Estimates, from a fitted model

# ML-estimated thermal conductivity k [W/mK]; ML-estimated formation enthalpy [eV/atom]; ML-estimated average atomic volume [Å³]; ML-estimated Vickers hardness [GPa]; ML-estimated melting temperature [K]
Tl3SbSe3 (R3m, #160), 0.32, -0.35, 29.5, 0.56, 630
SrCdSi2O6, 3.2, -2.9, 12.54, 6.6, 1705
Tl0.85Ag0.15CrSe2, 0.8, -0.59, 22.5, 1.89, 1236
CoAgSe2, 4.4, -0.29, 18.99, 1.77, 1083
ZnTaSeO, 5.0, -1.4, 15.62, 4.54, 1509
NBr3, 1.3, 0.20, 29.6, 0.56, 249
Eu2NiSn1.8Ge0.2, 3.7, -0.68, 25.5, 2.97, 1271
AgAs0.8In0.2Se2, 0.40, -0.19, 22.6, 1.00, 840
K2Hg3Te4, 0.38, -0.54, 34.1, 0.67, 855
OCoAs, 11, -1.0, 12.09, 12.4, 1507
Eu6GaAgSnO13, 2.6, -2.9, 13.91, 8.1, 1908
CuCo0.52Sn1.48S4, 1.0, -0.53, 19.79, 3.10, 1066
LiY0.8Lu0.2F4, 4.5, -4.1, 11.87, 2.65, 1109
Ca1.008Mg0.2952Sr0.6888Fe0.005Mn0.003C2O6, 2.6, -2.5, 11.72, 3.59, 1295
Lu2Cr3O12, 3.7, -2.4, 15.08, 4.69, 1346
ZrMg2Sb2, 8, -0.62, 23.8, 2.95, 1523
Rb2ErPbCl9, 0.46, -1.9, 30.9, 0.71, 767
InCl3, 1.7, -1.4, 26.5, 0.68, 681
HfCoSb0.8P0.2 (F-43m, #216), 9, -0.78, 17.59, 9.3, 1979
NaCa2Ta3O10, 1.8, -3.1, 12.96, 8.4, 1918
BaGa2S6Mo (R3, #146), 1.1, -1.2, 22.9, 4.09, 1360
RbSb0.1Bi2.9Se5, 0.52, -0.51, 30.9, 0.78, 1005
I2O7, 5.6, -0.14, 14.39, 2.98, 465
InHg8S8, 0.58, -0.28, 24.3, 0.87, 919
Nd3Co2Sb3S8O11, 1.4, -1.7, 17.48, 4.03, 1071
GaBSe3, 2.3, -0.54, 22.0, 4.32, 1006
SnH2, 7.4, 0.20, 16.87, 1.37, 299
BaSr2Ga2Si2S10, 0.9, -1.5, 23.5, 3.84, 1403
PF3, 1.7, -2.4, 17.53, 1.02, 184
Tl3PS3, 0.45, -0.39, 26.1, 0.498, 641
Ag0.4Cu0.44InNi0.11Te2, 1.3, -0.30, 30.8, 1.64, 959
CsCdBi (P4/nmm, #129), 1.0, -0.37, 39.4, 0.88, 771